Predictions of a model fitted to DFT for real and hypothetical materials (not first-principles results).

- Ga₈Sn₂O₁₅ (space group C2/c, monoclinic), (2 0 1) surface plane: ML-r²SCAN surface energy 0.59 J/m²
- ScGa7As8 (space group F-43m): ML-r²SCAN αV/3 at 300 K 6.1 ppm/K
- HgGe₂Hf₂O₇ (space group P1̄, triclinic): ML-HSE total (electronic + ionic) dielectric constant 12.5
- InₓAl₁₋ₓP (x = 0.375)–gallium phosphide heterointerface, strained to In₀.₈₇₅Ga₀.₁₂₅As₀.₁₈₇₅P₀.₈₁₂₅ (110): ML-HSE06 + SOC (remark: this method failed a lab check) conduction band step from In₀.₃₇₅Al₀.₆₂₅P to GaP -0.30 eV
- Pm-3m MgPd(100) on I4/mcm TlSe(110), fit 3: ML-r2SCAN+rVV10 with HSE06 band edges (remark: this method failed a lab check) Schottky barrier to the conduction band 0.10 eV
- Ti₆ZnAs₂ (space group P6̄2m, hexagonal), (101̄1) surface plane: ML-RPBE RPBE-calculated carbon adsorption energy ΔE_C* 0.62 eV
- PtGa (space group P6₃/mmc, hexagonal), (0001) surface plane: ML-r²SCAN work function Φ 4.42 eV
- LaRh₄Si₂ (space group Pnma, orthorhombic): ML-GGA-PBEsol room-temperature resistivity 76 μΩ cm
- amorphous SiO2/HfO2 with an oxide layer of 50% La and 50% Ti, at 3.6×10¹⁴ cations/cm²: ML-r²SCAN (remark: a learned potential made the glass; this method failed a lab check; the HfO2 is largely crystalline) threshold voltage shift -0.355 V
- Y₆AuTe₃Se₂ (space group C2/m, monoclinic): ML-r2SCAN+rVV10 Drude plasma frequency 2.44 eV
- Fm-3m Cu(110) on Pmc21 AlGaN2(010) [wurtzite (10-10)]: ML-r2SCAN+rVV10 with HSE06 band edges (remark: this method failed a lab check) Schottky barrier to the conduction band 2.19 eV
- silicon lanthanum aluminum oxynitride glass (Si₀.₈₅La₀.₀₉Al₀.₀₆O₀.₉₆₃N₀.₆₄₂): ML-HSE (remark: a learned potential made the glass) estimated band gap (tail states included) 4.40 eV
- monolayer WSSe (Se side down) on HfSiS: ML-r2SCAN+rVV10 Wad (unrelaxed) 0.30 J/m²
- β-(AlₓGa₁₋ₓ)₂O₃ (x = 0.375)–β-(AlₓGa₁₋ₓ)₂O₃ (x = 0.75) heterointerface, strained to β-Al₀.₅In₀.₅GaO₃ (2̄01): an ML model of a dielectric-dependent hybrid + SOC (remark: this method failed a lab check) valence band step from β-Al₁.₅Ga₀.₅O₃ to β-Al₀.₇₅Ga₁.₂₅O₃ 0.26 eV
- crystalline NbN on amorphous SiO2: ML-r²SCAN (remark: a learned potential made the glass; this method failed a lab check) effective metal work function 3.53 eV
- La₂Mn₆Np₇TaO₂₄ (space group P1̄, triclinic): ML-HSE estimated E_gap 2.16 eV
- La6TlN4Cl9 (space group Cmcm), temperature: 300: ML-r2SCAN+rVV10 average lattice thermal conductivity κL at 300 K without isotope scattering (Boltzmann transport equation, r2SCAN) 1.16 W/mK
- Cu₅Ge (space group C2/m, monoclinic), (1 1 2) surface plane: ML-r²SCAN surface energy 1.20 J/m²
- RhOs₃Te₈ (space group R3̄, rhombohedral), (112̄0) surface plane: ML-r²SCAN work function Φ 4.79 eV
- ruthenium diantimonide (010) deposited on boron arsenide (100), lattice match 2: ML-r2SCAN+rVV10 (remark: this method failed a lab check) work of interfacial separation 1.56 J/m²
- Rb8Be3Nb2Ge3W2O24 (space group Cm): ML-G0W0 with spin-orbit coupling estimated E_gap 5.69 eV
- S₀.₆As₀.₁₇Ge₀.₁₃Si₀.₁ glass: ML-r2SCAN+D3 (remark: a learned potential made the glass) estimated bandgap without tail states 2.31 eV
- cubic cadmium selenide (110)/CsS(101) heterojunction, lattice match 2: ML-r2SCAN+rVV10 with HSE06 band edges valence band step from CsS to CdSe -0.28 eV
- amorphous Ca53Bi25Ta22 oxide: ML-r2SCAN+rVV10 (remark: a learned potential made the glass) formation energy E_f -2.74 eV/atom
- CaGa₂RhF₁₂ (space group P2₁/c, monoclinic): ML-r²SCAN total (electronic + ionic) dielectric constant 6.49
- NbPd₃(112) deposited on cubic germanium monosulfide (110): ML-r2SCAN+rVV10 (remark: this method failed a lab check) work of interfacial separation 2.10 J/m²
- Ba₂MgZn₄Al₃ (space group R3̄m, rhombohedral): ML-r²SCAN G 27.0 GPa
- La2WO6 (space group P212121), Nb on W's site, in the growth that favours it most: ML-r2SCAN with HSE06 band edges (remark: further charges may be stable) ΔHf (EF = E_VBM + Eg/2) 0.53 eV
- Cu₂CdSiSe₂S₂ (space group C2, monoclinic), N_Se center: ML-HSE (remark: further charges may be stable) (0/1−) thermodynamic transition level above the valence band edge 0.44 eV
- I-42d CuBS2(110) on Fm-3m KCl(100): ML-r2SCAN+rVV10 with HSE06 band edges valence band step from KCl to CuBS₂ 1.56 eV
- Ga3IrO6 (space group Amm2): ML-HSE06, on the structure from r2SCAN+U high-frequency relative permittivity 4.32
- Fe₃Bi₇ (space group C2/m, monoclinic), (3 1 0) surface plane: ML-r²SCAN surface energy 0.29 J/m²